# Approximate values from a learned model for possibly hypothetical materials (not first-principles results)

With ML-r2SCAN, we obtain for PtNb5Te10 (Cm) a formation energy from the elements of -0.53 eV per atom.